Please note that all values here are machine-learned estimates of the indicated method's results, not actual calculations or measurements. Some random noise has been added.

At the ML-HSE level, the pairing energy (neutral pair from neutral constituents, isolated defects minus complex) for a nearest-neighbor Al_{La}–Ba_{La} pair in hexagonal lanthanum(III) oxide is 0.65 eV.
Method: ML-HSE; property: E<sub>b</sub> (neutral defects, energy cost of separating the pair); structure: a titanium–hydrogen defect pair (Ti<sub>i</sub>–H<sub>Se</sub>) in 2H-WSe<sub>2</sub>; value: about 2.6 eV.
As for the As–Au complex (As_Al–Au_Al) in wurtzite AlN (P6_3mc), the association energy (neutral defects, positive means attraction) with ML-HSE comes out at 4.8 eV.
For reference, the ML-HSE binding energy E$_{b}$ (neutral pair from neutral constituents, positive means attraction) for a defect pair of a tellurium-for-carbon substitution and a boron-for-silicon substitution in zinc-blende SiC is about 4.08 eV.
The association energy (energy released on pairing) for neutral defects that ML-HSE assigns to a Si-for-O substitution adjacent to a Sr-for-Sn substitution in rutile SnO2 is 2.89 eV.
In the case of Mn at an interstitial site next to Na substituting for La in rhombohedral LaAlO3 (R-3c, rhombohedral), the E_bind for neutral pair from neutral constituents (energy cost of separating the pair) from ML-HSE is 5.55 eV.
The binding energy of the complex (neutral pair from neutral constituents, isolated defects minus complex) for interstitial vanadium adjacent to O-site Te in ZrSiO₄ (zirconium silicate) (I4₁/amd), according to ML-HSE, is about 0.4 eV.
The binding energy (energy cost of separating the pair) for neutral pair from neutral constituents for the (C_O–Hf_i) defect complex in monoclinic HfO2, according to ML-HSE, is about 6.04 eV.
In this work, the pairing energy (neutral pair from neutral constituents, energy cost of separating the pair) for Co on Ti's site next to Mn on Ti's site in anatase TiO2 (I41/amd) at the ML-HSE level is 1.3 eV.
What does ML-HSE give for the E_bind (neutral pair from neutral constituents, positive means attraction) of interstitial B next to interstitial H in wurtzite ZnO (P63mc)? 1.3 eV.
Next is the vacancy-Re pair (V_{O}–Re_{In}) in bixbyite indium oxide (Ia3̄), where ML-HSE puts the pairing energy (neutral pair from neutral constituents, positive if bound) at -0.9 eV.
The ML-HSE functional places the pairing energy (neutral pair from neutral constituents, isolated defects minus complex) for Ag on Be's site next to interstitial S in bromellite (BeO) at 2.5 eV.
With ML-HSE, the binding energy (positive if they attract) (between neutral defects) for the Sn(Si)–Pt(i) complex in Si2N2O (Cmc2_1) is 1.1 eV.
In the case of a tantalum atom occupying a hafnium lattice site complexed with the palladium interstitial in ordered Hf0.5Zr0.5O2 (Pc, atomically ordered alloy), the binding energy Eb (energy released on pairing) for neutral pair from neutral constituents from ML-HSE is about 1.0 eV.
With the ML-HSE functional, the binding energy (positive if they attract) (between neutral defects) for Sb on O's site next to interstitial Mn in bixbyite In2O3 (Ia-3) works out to 0.90 eV.
